Estimated by a model fitted to DFT

With ML-predicted r2SCAN+rVV10, we obtain for the interface between Be(0001) and B-ended ScB2(11−21) (remark: this method has passed no lab check, and failed one on pairs that react) a work of separation of 3.71 J/m2.
With ML-predicted r2SCAN+rVV10, we obtain for Pm-3m BaZrO3(110) with a P4/mmm TiAl(110) overlayer (remark: this method failed a lab check: work of separation) a work of separation of 1.56 J/m2.
With ML-predicted r2SCAN+rVV10, we obtain for Pm-3m LaPb3(111) with an Imm2 Cu2GeTe3(101) overlayer a work of separation of 1.18 J/m2.
With ML-predicted r2SCAN+rVV10, we obtain for R-3m HgIn(01-12) on R-3c Al2O3(01-12) (remark: this method failed a lab check: work of separation) a work of separation of 0.56 J/m2.